{"formula": "amorphous IGZO (In:Ga:Zn = 44:30:26)", "xc": "ML-r2SCAN meta-GGA", "remark": "a learned potential made the glass", "static k value": 14}
{"formula": "amorphous Si-doped Nb2O5 (14 cation % Si)", "xc": "ML-r2SCAN meta-GGA", "remark": "a learned potential made the glass", "static k value": 19}
{"formula": "amorphous Ta22Al6.4Mg3.5O68.1", "xc": "ML-r2SCAN meta-GGA", "remark": "a learned potential made the glass", "static k value": 15}
{"formula": "amorphous Si19.2Bi10.5Al6.5O63.8", "xc": "ML-r2SCAN meta-GGA", "remark": "a learned potential made the glass", "static k value": 9}
{"formula": "amorphous Hf28Sc7.4O59.4N5.2", "xc": "ML-r2SCAN meta-GGA", "remark": "a learned potential made the glass", "static k value": 20}
{"formula": "amorphous Hf28Si5.4Al2.5O51.3N12.8", "xc": "ML-r2SCAN meta-GGA", "remark": "a learned potential made the glass", "static k value": 18}
{"formula": "amorphous Al27.7Sn10.2O62", "xc": "ML-r2SCAN meta-GGA", "remark": "a learned potential made the glass", "static k value": 11}
{"formula": "amorphous antimony-phosphorus-selenium (25 at.% Sb, 19 at.% P and 56 at.% Se)", "xc": "ML-r2SCAN meta-GGA", "remark": "a learned potential made the glass", "static k value": 21}
{"formula": "amorphous Zr57Sc17Hf16Al10 oxide", "xc": "ML-r2SCAN meta-GGA", "remark": "a learned potential made the glass", "static k value": 21}
{"formula": "amorphous Al25.1Si6Hf6.4O62.5", "xc": "ML-r2SCAN meta-GGA", "remark": "a learned potential made the glass", "static k value": 9}
{"formula": "amorphous Si26Fe46H28 at 2.465 g/cm³", "xc": "ML-r2SCAN meta-GGA", "remark": "a learned potential made the glass", "static k value": 15}
{"formula": "amorphous hafnium-germanium-antimony (15 at.% Hf, 58 at.% Ge and 27 at.% Sb)", "xc": "ML-r2SCAN meta-GGA", "remark": "a learned potential made the glass", "static k value": 25}
{"formula": "amorphous Te24.3Bi6Al4.9O64.9", "xc": "ML-r2SCAN meta-GGA", "remark": "a learned potential made the glass", "static k value": 20}
{"formula": "amorphous Si17.6Zr12.5Sr1.7Ti2O66.1", "xc": "ML-r2SCAN meta-GGA", "remark": "a learned potential made the glass", "static k value": 10}
{"formula": "amorphous Si77Al16B7 oxynitride with 8% N", "xc": "ML-r2SCAN meta-GGA", "remark": "a learned potential made the glass", "static k value": 4.4}
{"formula": "amorphous B24.7Si9.4Mg5.1O60.9", "xc": "ML-r2SCAN meta-GGA", "remark": "a learned potential made the glass", "static k value": 4.2}
{"formula": "amorphous Bi54Pb46 oxide", "xc": "ML-r2SCAN meta-GGA", "remark": "a learned potential made the glass", "static k value": 21}
{"formula": "amorphous Hf19.3Si11.8Al4.7O53.9N10.3", "xc": "ML-r2SCAN meta-GGA", "remark": "a learned potential made the glass", "static k value": 13}
{"formula": "amorphous Si23.5Zr8.7Al1.3O66.4", "xc": "ML-r2SCAN meta-GGA", "remark": "a learned potential made the glass", "static k value": 6.4}
{"formula": "amorphous Al56Co24Hf20 oxynitride with 50% N", "xc": "ML-r2SCAN meta-GGA", "remark": "a learned potential made the glass", "static k value": 14}
{"formula": "amorphous Ta19.9Y7.4La4.8O67.9", "xc": "ML-r2SCAN meta-GGA", "remark": "a learned potential made the glass", "static k value": 20}
{"formula": "amorphous Nb15.6Ta11.5Si1.7O71.2", "xc": "ML-r2SCAN meta-GGA", "remark": "a learned potential made the glass", "static k value": 20}
{"formula": "amorphous In47Sn30Si14Zr9 oxide", "xc": "ML-r2SCAN meta-GGA", "remark": "a learned potential made the glass", "static k value": 14}
{"formula": "amorphous Si18.2B15.3Al2.9O63.6", "xc": "ML-r2SCAN meta-GGA", "remark": "a learned potential made the glass", "static k value": 3.8}